A fitted model's guesses for known or invented materials.

Within ML-r2SCAN+rVV10, Mg/Al-doped SiO₂ glass (12 cation % Mg and 4 cation % Al) (remark: a learned potential made the glass) is found to have a density of 2.3 g/cm³.
Zr₂₁.₆Hf₇.₉Nb₃.₃O₆₇.₂ glass was studied in ML-r2SCAN+rVV10 (remark: a learned potential made the glass), where its density equals 6.4 g/cm³.
copper-zirconium-silicon glass (67 at.% Cu, 27 at.% Zr and 6 at.% Si) was studied in ML-r2SCAN meta-GGA (remark: a learned potential made the glass), where its density equals 7.8 g/cm³.
Within ML-r2SCAN+rVV10, Ga₂₃.₃Zn₁₂.₉W₄O₅₉.₈ glass (remark: a learned potential made the glass) is found to have a density of 5.5 g/cm³.
Within ML-r2SCAN+rVV10, amorphous Ge11Sn11Ag22Se56 (remark: a learned potential made the glass) is found to have a density of 5.8 g/cm³.
Within ML-r2SCAN+rVV10, amorphous Al49As9Ge12Se30 (remark: a learned potential made the glass) is found to have a density of 3.9 g/cm³.
Within ML-r2SCAN+rVV10, amorphous Ga46Sn38In16 oxide (remark: a learned potential made the glass) is found to have a density of 6.2 g/cm³.
amorphous Si57Ge25Bi18 oxide was studied in ML-r2SCAN+rVV10 (remark: a learned potential made the glass), where its density equals 3.7 g/cm³.